Wherever a method is named below, the value is a machine-learned estimate of what it would give, not a calculation or measurement. Some random noise has been added.

System: a Ta interstitial complexed with the vacancy in diamond cubic elemental silicon; functional: estimated HSE06; pair binding energy (neutral defects, positive if bound): 3.2 eV.
Modelling a vacancy with four Al on neighbouring lattice sites in diamond-cubic Ge (Fd-3m) with estimated HSE06, one finds that the total complex binding energy (summed formation energies of the neutral constituents minus that of the neutral cluster) is about 1.9 eV.
In the estimated r2SCAN description of substitutional Sb on the Si site at the interface of Si(110) with an overlayer of LaIr2 (remark: an idealized interface), the interfacial dopant segregation energy is about -1.0 eV.
Question: For P on O's site next to P on O's site in bixbyite In2O3 (Ia-3), what is the association energy for neutral pair from neutral constituents (isolated defects minus complex) in estimated HSE06? Answer: -0.1 eV.
The predicted segregation energy for one Be atom in place of a host Si atom in the interfacial region of Cr3Si/Si(100) (remark: an idealized interface), using estimated r2SCAN, is about -2.5 eV.
If you need the binding energy of the complex for neutral pair from neutral constituents (positive = bound) for F_Te-Agᵢ in cubic ZnTe, estimated HSE06 gives 0.7 eV.
In estimated r2SCAN, the work of adhesion (energy per area to part the interface into relaxed surfaces, leaving the impurity where the energy is lower) associated with HfGeO4(001) (scheelite type) coated with Ag(001), with an amount of F equivalent to 0.85 ML at the boundary (remark: not checked against measurements) is about 0.64 J m-2.
This section concerns Naᵢ-Feᵢ in cadmium telluride, whose binding energy (neutral pair from neutral constituents, energy cost of separating the pair) in estimated HSE06 is 0.9 eV.
For the Pt–Hf complex (Pt_Ge–Hfᵢ) in diamond-cubic germanium (Fd3̄m), we find the estimated HSE06 pairing energy for neutral pair from neutral constituents (> 0 is attractive) to be about 1.78 eV.
For reference, the estimated r2SCAN+rVV10 relaxed work of separation (cost per unit area of detaching the film, with the impurity on the more favourable face) for Ta-terminated TaN(10-12) (tungsten carbide structure) covered first with 9.4 atoms/nm² of N and then with W(110) (remark: this method has passed no lab check, and failed one on pairs that react) is 3.7 J m-2.
In this work, the E_bind for neutral defects (positive if bound) for the hafnium–zirconium complex (Hf_Ge–Zr_i) in zinc-blende SiGe (F-43m, ordered alloy) at the estimated HSE06 level is 2.0 eV.
As for the a-Ta0.9Nb0.1O2.5/Si(100) heterointerface hosting O at an interstitial site (remark: an idealized interface; a learned potential made the glass), the segregation energy (best interface site versus semiconductor bulk, negative values favour pile-up) with estimated r2SCAN comes out at about -0.8 eV.
For a system consisting of the complex formed by a tin-for-germanium substitution and the nickel interstitial in zinc-blende Si<sub>0.5</sub>Ge<sub>0.5</sub> (F-43m, ordered alloy phase), the estimated HSE06 pairing energy (neutral defects, energy released on pairing) is 0.13 eV.
